{"formula": "Sc5As8(0001) surface", "sg": "R-3m, #166", "xc": "ML-r2SCAN", "E_vac − EF [eV]": 5.36}
{"formula": "W(110) on IrO2(110) (rutile structure)", "xc": "ML-r2SCAN+rVV10", "remark": "this method failed a lab check", "work of separation (WoS) [J m⁻²]": 4.07}
{"formula": "amorphous Si35Ta34Y16Ti15 oxide", "xc": "ML-r2SCAN", "remark": "a learned potential made the glass", "estimated energy gap including band tails [eV]": 3.43}
{"formula": "LaNbO4", "sg": "C2/c, #15", "case": "W(Nb) defect", "xc": "ML-r2SCAN with HSE06 band edges", "remark": "further charges may be stable", "transition level ε(-/0) measured from the VBM [eV]": 5.00}